Machine-learning estimates, not calculations

Formula	Symmetry	System	Method	Result
3C-SiC	F-43m	Ge on Si's site next to interstitial Mn	ML-predicted HSE06	binding energy (positive if they attract) (Ge_Si(0) + Mn_i(+2) → Ge_Si–Mn_i(+2)) -0.04 eV
low quartz (SiO2)	-	complex of the vanadium interstitial and Si-site Re	surrogate HSE06	binding energy (positive if they attract) (Re_Si(0) + vanadium_i(0) → Re_Si–vanadium_i(0)) 2.11 eV